Calculated results with some random noise added

With approximate DFT-HSE06, we obtain for a Ti atom occupying a Si lattice site neighboring a Cl atom occupying a C lattice site in 4H-SiC a binding energy (positive if they attract) (Cl_C(-1) + Ti_Si(0) → Cl_C–Ti_Si(-1)) of 1.08 eV.
Calculations on a Sn atom occupying a Si lattice site neighboring a Ga atom occupying a Si lattice site in alpha-quartz SiO2 with approximate DFT-HSE06 yield a binding energy (positive if they attract) (Ga_Si(0) + Sn_Si(0) → Ga_Si–Sn_Si(0)) of 0.78 eV.
With approximate DFT-HSE06, we obtain for Lu on Hf's site next to Y on Hf's site in monoclinic HfO2 (P21/c) (remark: the host may rearrange around Lu_Hf–Y_Hf(+2); the host may rearrange around Y_Hf(+1)) a binding energy (positive if they attract) (Lu_Hf(+1) + Y_Hf(+1) → Lu_Hf–Y_Hf(+2)) of 1.3 eV.
Calculations on a Si atom occupying a Zr lattice site neighboring a Hf atom occupying a Zr lattice site in baddeleyite (ZrO2) with approximate DFT-HSE06 yield a binding energy (positive if they attract) (Hf_Zr(0) + Si_Zr(-1) → Hf_Zr–Si_Zr(-1)) of -0.4 eV.